compound; symmetry; case; method; ionisation energy [eV]
NaSiVO5; P21/c; (100) surface; ML-r2SCAN+rVV10; 7.3
Sc2Be2C2S; P63/mmc; (10-12) surface; ML-r2SCAN+D4; 3.7